Surrogate-model predictions

Fm-3m Rh(111) on P4/mmm MnIr(101) / ML-r2SCAN+rVV10 / work per unit area to separate the interface into two free surfaces 5.22 J/m²
Cu<sub>2</sub>ZnGeSe<sub>4</sub> (001) (I-42m) with a NdGaO<sub>3</sub> (100) (Pnma) overlayer / ML-r2SCAN+rVV10 / work per unit area to separate the interface into two free surfaces 0.76 J/m²
Pm-3m Ni3Si(100) on C2/m Nb2Se(001) / ML-r2SCAN+rVV10 / work per unit area to separate the interface into two free surfaces 2.66 J/m²
NbSi<sub>2</sub> (0001) (P6<sub>2</sub>22) with a Cu<sub>2</sub>SnTe<sub>3</sub> (101) (Imm2) overlayer / ML-r2SCAN+rVV10 / work per unit area to separate the interface into two free surfaces 1.75 J/m²
Ba<sub>2</sub>ZrO<sub>4</sub> (001) (I4/mmm) with a CuAl (001) (C2/m) overlayer / ML-r2SCAN+rVV10 (remark: this method failed a lab check: work of separation) / work per unit area to separate the interface into two free surfaces 1.43 J/m²
Cu<sub>2</sub>ZnGeSe<sub>4</sub> (101) (I-42m) with a Zr<sub>3</sub>Te (101) (I-4) overlayer / ML-r2SCAN+rVV10 (remark: this method failed a lab check: work of separation) / work per unit area to separate the interface into two free surfaces 2.43 J/m²
SrGa<sub>4</sub> (101) (I4/mmm) with a WSi<sub>2</sub> (101) (I4/mmm) overlayer / ML-r2SCAN+rVV10 / work per unit area to separate the interface into two free surfaces 2.25 J/m²
Fm-3m Ca(111) on Pnma NiSi(011) / ML-r2SCAN+rVV10 / work per unit area to separate the interface into two free surfaces 2.64 J/m²